Rough figures, taken from calculations and perturbed at random.

The conduction band offset E_c(BP) − E_c(PbS) that approximate r2SCAN+rVV10 with HSE06 band edges assigns to cubic PbS(100) with a cubic BP(110) overlayer is 0.30 eV.
The predicted ΔE_m for migration in the (0 0 1) plane for interstitial Na diffusion in bulk 2H-WS₂ (1+ charge state) (remark: r2SCAN's barrier changed by -0.16 eV from the smaller supercell to the larger, so it may not be converged in the cell's size), using approximate DFT (r2SCAN), is 1.32 eV.
Going by approximate r2SCAN+rVV10 with HSE06 band edges, the p-type barrier height for 1L phosphorene in contact with TaN(100) (remark: the sheet didn't stay whole; this method failed a lab check: a barrier's change between two contacts, against spectra) should be about 0.71 eV.
Applied to substitutional P on the As site at the In₀.₅Al₀.₅As/In₀.₅Ga₀.₅As(001) interface (1.44×10¹⁴ per cm²), approximate hybrid DFT (HSE06) gives the shift of the VBO and CBO (In₀.₅Al₀.₅As − In₀.₅Ga₀.₅As) as 0.01 eV.
For LaOCl/GaS bilayer (remark: this method failed a lab check: barrier for holes), the approximate r2SCAN+rVV10 with HSE06 band edges valence band offset E_v(GaS) − E_v(LaOCl) is about 1.24 eV.
In this work, the electron barrier height shift for Sb substituting for Si in plane 3 (site 1, 4 Si neighbors) at the a-Ti₀.₅₀Si₀.₅₀/Si interface, sample 3 at the approximate r2SCAN (VASP, relaxed) level is 0.08 eV.
We report the approximate DFT (r2SCAN) unrelaxed W_ad for crystalline Pt3Ru on amorphous ZrO2 with 4.5 O/nm² between them (remark: a learned potential made the glass) as 2.0 J/m^2.
For a system consisting of Y on Sn's site next to Y on Sn's site in alpha-SnO (P4/nmm), the approximate hybrid DFT (HSE06) E_b (neutral defects, energy cost of separating the pair) is about 1.40 eV.
